Predictions of a model fitted to DFT for possibly hypothetical materials.

* MnFe$_{2}$O$_{4}$ (space group P4$_{3}$2$_{1}$2): ML-r2SCAN+U, with HSE06's ε∞ static dielectric constant 13.9
* AgMg (110) coating on LaOCl (001) (matlockite type): ML-r2SCAN+rVV10 (remark: this method failed a lab check) work of separation 0.31 J/m²
* amorphous As17Ga28Si13Te37Se5: ML-r2SCAN+D3 (remark: a learned potential made the glass) estimated gap without tail states 1.42 eV
* orthorhombic ZrGeTe$_{4}$ (010) on a cubic Ge (111) substrate: ML-r2SCAN+rVV10 with HSE06 band edges valence offset (film less substrate) -0.24 eV
* B$_{2}$MnO$_{2}$Se$_{2}$ (space group P$\bar{4}$m2): ML-r²SCAN bulk modulus 76 GPa
* Li$_{6}$AlFe$_{3}$Ag$_{2}$F$_{16}$ (space group P$\bar{1}$): ML-r2SCAN+U estimated band gap 1.31 eV
* Fe$_{2}$Co$_{2}$Ni$_{5}$ (space group C2/m): ML-PBEsol + spin-orbit coupling phonon-limited resistivity at 300 K 3.13 μΩ cm
* glassy ITZO (In:Zn:Sn = 59:29:12): ML-r2SCAN+rVV10 (remark: a learned potential made the glass) Young's modulus 108 GPa
* YScTe$_{2}$S$_{2}$ (space group P1): ML-r2SCAN+rVV10, with PBEsol+U's ε∞ static dielectric constant 24.4
* 4H-SiC/a-Zn$_{0.8}$Si$_{0.2}$O$_{1.2}$ interface: ML-r2SCAN with hybrid band edges (remark: a learned potential made the glass; this method failed a lab check) electron barrier -0.98 eV
* glassy Hf–In–Co–Sb (16 at.% Hf, 15 at.% In, 7 at.% Co and 62 at.% Sb): ML-r2SCAN+rVV10 (remark: a learned potential made the glass) formation energy -0.09 eV/atom
* Ca23ThHfW7O48 (space group P-1): ML-r2SCANh estimated band gap 3.90 eV
* Mn$_{4}$AlIr$_{8}$Rh$_{3}$ (space group Fmmm): ML-r²SCAN plasma frequency 3.50 eV
* Sr$_{3}$SbP (space group R3c): ML-r2SCAN+rVV10 hole mass 1.19 m_e
* Rb$_{3}$NbCdTe$_{2}$Au$_{4}$S$_{4}$ (space group R3c), evaluated at temperature T = 300 K: ML-r²SCAN isotopically pure lattice thermal conductivity 0.298 W/(m K)
* CsHS$_{2}$O$_{6}$F$_{2}$ (space group C2/c), evaluated at temperature T = 300 K: ML-r²SCAN isotopically pure lattice thermal conductivity 0.68 W/(m K)